These calculated values have been blurred a little, so none is exact

Calculations on the Pt_Si-Bi_Si complex in elemental silicon with approximate HSE06 (remark: Bi_Si–Pt_Si(-1) has rearranged away from the named sites) yield a binding energy Eb (Fermi energy at the conduction band edge, isolated defects minus complex) of 0.97 eV.
Calculations on the C_Si-C_Si complex in 4H-carborundum with approximate HSE06 yield a binding energy Eb ((C_Si–C_Si)• formed from C_Si× + C_Si× + h⁺, isolated defects minus complex) of 0.03 eV.
Calculations on the Mn_Ga-Be_Ga complex in gallium mononitride with approximate HSE06 yield a binding energy Eb (neutral pair from neutral constituents, isolated defects minus complex) of 1.2 eV.
With approximate HSE06, we obtain for the V_O-P_Si complex in zircon-type hafnium(IV) silicate a binding energy Eb (neutral pair from neutral constituents, isolated defects minus complex) of 2.32 eV.
With approximate HSE06, we obtain for the Oᵢ-Si_Ge complex in germanium a binding energy Eb (Fermi energy at the conduction band edge, isolated defects minus complex) of 0.97 eV.
Calculations on the Sr_Hf-S_O complex in m-hafnium(IV) oxide with approximate HSE06 (remark: the host may rearrange around Sr_Hf(0)) yield a binding energy Eb (neutral pair from neutral constituents, isolated defects minus complex) of 3.3 eV.
Calculations on Mg on In's site next to a vacancy of In in bixbyite In2O3 [Ia-3] with approximate HSE06 (remark: the host may rearrange around Mg_In–v_In(+1); the host may rearrange around v_In(+1)) yield a binding energy Eb ((Mg_In–V_In)• formed from Mg_In× + V_In•, isolated defects minus complex) of 0.69 eV.
With approximate HSE06, we obtain for Mg on Zr's site next to Nb on Zr's site in monoclinic ZrO2 [P21/c] (remark: the host may rearrange around Mg_Zr–Nb_Zr(+2); the host may rearrange around Mg_Zr(+2)) a binding energy Eb (Fermi level at the host's own trapped hole's level, isolated defects minus complex) of -0.09 eV.
With approximate HSE06, we obtain for the Sn_In-Si_Ga complex in CuAu-I ordered InGaAs₂ [P4̄m2] (ordered mixed crystal) a binding energy Eb (neutral pair from neutral constituents, isolated defects minus complex) of -0.22 eV.
With approximate HSE06, we obtain for the Zr_Al-C_O complex in sapphire (aluminum(III) oxide) (remark: C_O–Zr_Al(-2) is lower with its parts further apart; C_O–Zr_Al(-2) has rearranged away from the named sites; the host may rearrange around C_O–Zr_Al(-2)) a binding energy Eb ((C_O–Zr_Al)′′ formed from C_O′′ + Zr_Al×, isolated defects minus complex) of 0.98 eV.
Calculations on the V_B-As_B complex in cubic boron monoarsenide with approximate HSE06 yield a binding energy Eb (neutral pair from neutral constituents, isolated defects minus complex) of 2.68 eV.
Calculations on the V_Ga-Be_Ga complex in gallium monoarsenide with approximate HSE06 (remark: Be_Ga–v_Ga can rearrange into a lower defect; v_Ga can rearrange into a lower defect) yield a binding energy Eb ((Be_Ga–V_Ga)′′′ formed from Be_Ga′ + V_Ga′′, isolated defects minus complex) of -0.52 eV.
Calculations on the Nᵢ-Ge_Al complex in aluminium nitride with approximate HSE06 (remark: the host may rearrange around Ge_Al–N_i(-4); Ge_Al–N_i(-4) may not be converged) yield a binding energy Eb ((Ge_Al–Nᵢ)′′′′ formed from Ge_Al′ + Nᵢ′′′, isolated defects minus complex) of 0.52 eV.
Calculations on the As_Te-Ag_Cd complex in cadmium(II) telluride with approximate HSE06 yield a binding energy Eb (Fermi energy at the conduction band edge, isolated defects minus complex) of -0.39 eV.
With approximate HSE06, we obtain for the Y_Zr-C_O complex in hafnium zirconate [Pc] (ordered mixed crystal) a binding energy Eb ((C_O–Y_Zr)′′′ formed from C_O′′ + Y_Zr′, isolated defects minus complex) of -0.75 eV.
With approximate HSE06, we obtain for the P_Si-P_Si complex in zircon (ZrSiO₄) (remark: some electrons of P_Si–P_Si(-4) may be the host's own; P_Si–P_Si(-4) may not be converged; some electrons of P_Si(-3) may be the host's own) a binding energy Eb (Fermi level at the host's own trapped electron's level, isolated defects minus complex) of -0.84 eV.